Output of a DFT surrogate for possibly hypothetical materials (not simulated directly)

an ML model of a dielectric-dependent hybrid+SOC run on interface of strontium germanate with NaTaxSb1−xO3 (x = 0.5) (substrate: K0.5Ag0.5TaO3(001)) (remark: this method failed a lab check) finished: hole barrier from the first layer into the second = 0.69 eV
an ML model of a dielectric-dependent hybrid+SOC run on interface of lead titanate with Ba0.5Pb0.5Hf0.25Ti0.75O3 (substrate: SrTiO3(001)) (remark: this method failed a lab check) finished: hole barrier from the first layer into the second = 0.32 eV
an ML model of a dielectric-dependent hybrid+SOC run on interface of Y0.5Bi0.5Al0.25In0.75O3 with calcium titanate (substrate: AgNbO3(001)) (remark: this method failed a lab check) finished: hole barrier from the first layer into the second = 0.92 eV
an ML model of a dielectric-dependent hybrid+SOC run on interface of CaZrxTi1−xO3 (x = 0.25) with strontium hafnate (substrate: GdScO3(001)) (remark: this method failed a lab check) finished: hole barrier from the first layer into the second = 0.44 eV